a-Ga35Pb11Si54 by ML-r2SCAN with HSE06's shift (remark: a learned potential made the glass; this method failed a lab check) => predicted Tauc gap 1.02 eV
amorphous Ge27Se34Te39 by ML-r2SCAN with HSE06's shift (remark: a learned potential made the glass; this method failed a lab check) => predicted Tauc gap 0.92 eV
amorphous Al42Y29Si21Mo8 oxide by ML-r2SCAN with HSE06's shift (remark: a learned potential made the glass; this method failed a lab check) => predicted Tauc gap 4.39 eV
a-B0.41W0.27Si0.18Al0.14O1.995 by ML-r2SCAN with HSE06's shift (remark: a learned potential made the glass; this method failed a lab check) => predicted Tauc gap 4.56 eV
a-B0.43Bi0.3Ta0.27O1.77 by ML-r2SCAN with HSE06's shift (remark: a learned potential made the glass; this method failed a lab check) => predicted Tauc gap 4.35 eV
a-Nb0.7Si0.3OxNy (N/(N+O) = 0.47) by ML-r2SCAN with HSE06's shift (remark: a learned potential made the glass; this method failed a lab check) => predicted Tauc gap 3.07 eV
a-Ge0.72Li0.28OxNy (N/(N+O) = 0.38) by ML-r2SCAN with HSE06's shift (remark: a learned potential made the glass; this method failed a lab check) => predicted Tauc gap 3.60 eV
a-Ge0.96Ti0.04O2 by ML-r2SCAN with HSE06's shift (remark: a learned potential made the glass; this method failed a lab check) => predicted Tauc gap 4.96 eV
a-As25Ge16Te59 by ML-r2SCAN with HSE06's shift (remark: a learned potential made the glass; this method failed a lab check) => predicted Tauc gap 0.67 eV
amorphous B64As15S21 by ML-r2SCAN with HSE06's shift (remark: a learned potential made the glass; this method failed a lab check) => predicted Tauc gap 2.44 eV
a-Ge14Se46Te40 by ML-r2SCAN with HSE06's shift (remark: a learned potential made the glass; this method failed a lab check) => predicted Tauc gap 0.95 eV
a-Ge11S15Se56Si18 by ML-r2SCAN with HSE06's shift (remark: a learned potential made the glass; this method failed a lab check) => predicted Tauc gap 2.01 eV
a-Si0.49Hf0.28Al0.23O1.885 by ML-r2SCAN with HSE06's shift (remark: a learned potential made the glass; this method failed a lab check) => predicted Tauc gap 6.13 eV
a-As26Ge13In16Se45 by ML-r2SCAN with HSE06's shift (remark: a learned potential made the glass; this method failed a lab check) => predicted Tauc gap 1.09 eV
a-Al0.57Hf0.33Ti0.1O1.715 by ML-r2SCAN with HSE06's shift (remark: a learned potential made the glass; this method failed a lab check) => predicted Tauc gap 4.33 eV
a-Si0.74La0.16Ge0.1O1.92 by ML-r2SCAN with HSE06's shift (remark: a learned potential made the glass; this method failed a lab check) => predicted Tauc gap 6.43 eV
a-P0.63Si0.37O2.315 by ML-r2SCAN with HSE06's shift (remark: a learned potential made the glass; this method failed a lab check) => predicted Tauc gap 7.56 eV
a-Y0.51La0.49O1.5 by ML-r2SCAN with HSE06's shift (remark: a learned potential made the glass; this method failed a lab check) => predicted Tauc gap 5.05 eV
a-Zr0.56Mg0.44OxNy (N/(N+O) = 0.52) by ML-r2SCAN with HSE06's shift (remark: a learned potential made the glass; this method failed a lab check) => predicted Tauc gap 3.15 eV
a-Ta0.31Al0.25Sc0.23Ba0.21O1.705 by ML-r2SCAN with HSE06's shift (remark: a learned potential made the glass; this method failed a lab check) => predicted Tauc gap 5.20 eV
amorphous Si81In19 oxide by ML-r2SCAN with HSE06's shift (remark: a learned potential made the glass; this method failed a lab check) => predicted Tauc gap 4.77 eV
a-Ge12Se46Te42 by ML-r2SCAN with HSE06's shift (remark: a learned potential made the glass; this method failed a lab check) => predicted Tauc gap 0.90 eV
amorphous Si57N29Ca14 oxynitride with 14% N by ML-r2SCAN with HSE06's shift (remark: a learned potential made the glass; this method failed a lab check) => predicted Tauc gap 4.99 eV
amorphous Mg48Si43Y9 oxide by ML-r2SCAN with HSE06's shift (remark: a learned potential made the glass; this method failed a lab check) => predicted Tauc gap 5.98 eV
amorphous Sc76Ca17Ge7 oxide by ML-r2SCAN with HSE06's shift (remark: a learned potential made the glass; this method failed a lab check) => predicted Tauc gap 5.34 eV
a-As8Ge29Se20Te43 by ML-r2SCAN with HSE06's shift (remark: a learned potential made the glass; this method failed a lab check) => predicted Tauc gap 0.75 eV
amorphous Zr68Ti24La8 oxide by ML-r2SCAN with HSE06's shift (remark: a learned potential made the glass; this method failed a lab check) => predicted Tauc gap 4.45 eV
amorphous Ga28S72 by ML-r2SCAN with HSE06's shift (remark: a learned potential made the glass; this method failed a lab check) => predicted Tauc gap 2.22 eV
a-B0.45Bi0.34Al0.21O1.5 by ML-r2SCAN with HSE06's shift (remark: a learned potential made the glass; this method failed a lab check) => predicted Tauc gap 4.12 eV
a-Sn0.67Zr0.14Hf0.14In0.05O1.975 by ML-r2SCAN with HSE06's shift (remark: a learned potential made the glass; this method failed a lab check) => predicted Tauc gap 3.07 eV
a-Si0.53Zr0.37Al0.1OxNy (N/(N+O) = 0.32) by ML-r2SCAN with HSE06's shift (remark: a learned potential made the glass; this method failed a lab check) => predicted Tauc gap 3.94 eV
a-Si0.54B0.39Ge0.07O1.805 by ML-r2SCAN with HSE06's shift (remark: a learned potential made the glass; this method failed a lab check) => predicted Tauc gap 6.95 eV